formula & space group & case & theory & remark & result \\
\hline
CaSbO$_{2}$F & #63 & - & ML-r²SCAN & - & hole effective mass m$_{p}$* 1.97 m_e \\
KGeBi & I-42d & (110) surface & ML-r²SCAN & - & surface energy per unit area 0.24 J/m^2 \\
BaCa3Ge4B6O21 & Cc & - & ML-r2SCANh & without LO-TO splitting & highest-frequency Γ mode without LO–TO splitting 1299 1/cm \\
La$_{5}$Au$_{4}$Ga & #123 & - & ML-r²SCAN & - & shear modulus 20.5 GPa \\
InAlSb (In fraction 0.8125)/ZnTe heterojunction on InSb(110) & - & - & ML-HSE06 + SOC & this method failed a lab check & VBM of the first layer relative to the second layer 0.46 eV \\
β-(Al$_{0.625}$Ga$_{0.375}$)$_{2}$O$_{3}$/β-(Al$_{0.375}$Ga$_{0.625}$)$_{2}$O$_{3}$ heterojunction on β-Ga$_{2}$O$_{3}$(001) & - & - & an ML model of a dielectric-dependent hybrid + SOC & this method failed a lab check & CBM of the second layer relative to the first layer -0.47 eV \\
a-Si$_{0.6}$Al$_{0.4}$Se$_{1.8}$ on top of InAs & - & - & ML-r2SCAN with hybrid band edges & a learned potential made the glass; this method failed a lab check & electron injection barrier 2.94 eV \\
amorphous 41.8Al$_{2}$O$_{3}$–50.7SiO$_{2}$–7.5Sc$_{2}$O$_{3}$ (mol%) & - & - & an ML model of a learned potential & - & dens. 2.72 g cm⁻³ \\
amorphous 67.9In$_{2}$O$_{3}$–15.6Ta$_{2}$O$_{5}$–16.5GeO$_{2}$ (mol%) & - & - & ML-r2SCAN+rVV10 & a learned potential made the glass & E$_{form}$ -2.06 eV atom⁻¹ \\
NdCr$_{5}$ & #191 & - & ML-r²SCAN & - & intrinsic resistivity at 300 K 68 μΩ-cm \\
Cu2RuO5 & Imma & - & ML-r²SCAN & - & plasma frequency 1.77 eV \\
crystalline V$_{3}$Ba gate on a-ZrO$_{2}$ & - & - & ML-r²SCAN & a learned potential made the glass; this method failed a lab check & metal gate effective work function 3.50 eV \\